Approximate values: calculated results with some random noise added.

When Y on Al's site next to a vacancy of Al in α-Al2O3 (R-3c) (remark: Y_Al–v_Al can rearrange into a lower defect; v_Al can rearrange into a lower defect) is treated with approximate HSE06, the binding energy (positive if they attract) (Fermi level at the conduction band's bottom) is about 0.11 eV.
The predicted binding energy (positive if they attract) (Ca_Al(0) + Mg_Al(-1) → Ca_Al–Mg_Al(-1)) for Ca on the Al site complexed with Mg on the Al site in aluminium nitride, using approximate HSE06, is 0.74 eV.
The approximate r²SCAN result for the binding energy (positive if they attract) (O_N(-1) + Sc_Al(0) → O_N–Sc_Al(-1)) of O on the N site complexed with Sc on the Al site in aluminium nitride is 0.59 eV.
[approximate PBE0] The binding energy (positive if they attract) (C_O(+2) + Mg_Si(0) → C_O–Mg_Si(+2)) for C on the O site complexed with Mg on the Si site in quartz (silicon(IV) oxide) (#154) (remark: C_O–Mg_Si(+2) has rearranged away from the named sites; C_O–Mg_Si(+2) may not be converged; the host may rearrange around Mg_Si(0)) is about 8.48 eV.
